Rough figures, taken from calculations and perturbed at random.

The approximate r2SCAN value of the upper bound on the migration barrier (in all three dimensions) for Cl migration by the interstitial mechanism in TiO2 (I41/amd, anatase, charge +1) is about 0.6 eV.
Here the upper bound on the migration barrier (in all three dimensions) for Fe_i migration in ordered zinc blende InGaAs2 (q=+1, unpaired electrons: 3) (remark: The search reached its limit of time before it had tried every likely hop, so a lower path is likelier than usual) is given by approximate r2SCAN as 0.97 eV.
Going by approximate r2SCAN, the upper bound on the migration barrier (in all three dimensions) for La_i migration in wurtzite gallium(III) nitride (q=+3) (remark: In r2SCAN a form with the displaced host atom further from the guest, or the host further rearranged, lies up to 0.8 eV below the lowest compact form) should be 1.7 eV.
At the approximate r2SCAN level, the upper bound on the migration barrier (in all three dimensions) for F_i migration in zircon-type hafnium orthosilicate (q=-1) is about 0.31 eV.
Applied to B migration by the interstitial mechanism in Si2N2O (Cmc21, orthorhombic, charge +3), approximate r2SCAN gives the upper bound on the migration barrier (within the (1 0 0) plane) as 1.20 eV.
Note on La migration by the interstitial mechanism in HfZrO4 (Pc, ordered ferroelectric, charge +3) (remark: r2SCAN's barrier changed by -0.43 eV from the smaller supercell to the larger, so it may not be converged in the cell's size; In r2SCAN a form with the displaced host atom further from the guest, or the host further rearranged, lies up to 0.4 eV below the lowest compact form; The r2SCAN search in 96 sites also met a path whose top is at only about 2.9 eV; The lowest form's or the saddle's largest moves, in the smaller cell and then in HSE06, add up to over 0.8 Å, so HSE06's value is less sure): upper bound on the migration barrier (in all three dimensions) with approximate r2SCAN is about 4.1 eV.
If approximate r2SCAN is used for N migration by the vacancy mechanism in HfO2 (P21/c, monoclinic, on O's site, paired with a vacancy of O, charge +1), the resulting upper bound on the migration barrier (in all three dimensions) is about 2.01 eV.
Question: For C migration by the vacancy mechanism in HfO2 (P21/c, monoclinic, on O's site, paired with a vacancy of O, charge 0), what is the upper bound on the migration barrier (within the (1 0 0) plane) in approximate r2SCAN? Answer: 3.4 eV.
For Mo_i migration in corundum aluminium oxide (q=+3, unpaired electrons: 3) (remark: 1 of the search's elastic bands or relaxations gave no result, which could hide a lower path), the upper bound on the migration barrier (in all three dimensions) expected from approximate r2SCAN is 3.70 eV.
Within approximate r2SCAN, the upper bound on the migration barrier (in all three dimensions) for Ca_i migration in monoclinic zirconium oxide (q=+2) comes to 2.46 eV.
At the approximate r2SCAN level, the upper bound on the migration barrier (in all three dimensions) for Br_i migration in ordered zinc blende InGaAs2 (q=-1) is about 1.35 eV.
For a system consisting of Ta_i migration in β-gallia (q=+5) (remark: In r2SCAN a form with the displaced host atom further from the guest, or the host further rearranged, lies up to 0.3 eV below the lowest compact form; The r2SCAN search in 240 sites also met a path whose top is at only about 1.6 eV), the approximate r2SCAN upper bound on the migration barrier (in all three dimensions) is about 2.6 eV.
This section concerns vacancy-assisted diffusion of substitutional vanadium on tantalum sites in WC-type tantalum mononitride, whose upper bound on the migration barrier (in all three dimensions) in approximate r2SCAN is about 3.89 eV.
Method: approximate r2SCAN; property: upper bound on the migration barrier (in all three dimensions); structure: vacancy-assisted diffusion of substitutional silicon on tin sites in rutile stannic oxide (q=-4); value: 2.59 eV.
If approximate r2SCAN is used for Cu_i migration in β-gallia (q=+1), the resulting upper bound on the migration barrier (within the (2 0 -1) plane) is about 1.65 eV.
We consider In migration by the interstitial mechanism in YOF (R-3m, rhombohedral, charge +3) (remark: r2SCAN's barrier changed by +0.36 eV from the smaller supercell to the larger, so it may not be converged in the cell's size; In r2SCAN the search met a form with two or more host atoms on other elements' sites, 3.2 eV under the path's top; The lowest form's or the saddle's largest moves, in the smaller cell and then in HSE06, add up to over 0.8 Å, so HSE06's value is less sure), for which the approximate r2SCAN upper bound on the migration barrier (in all three dimensions) is about 3.6 eV.
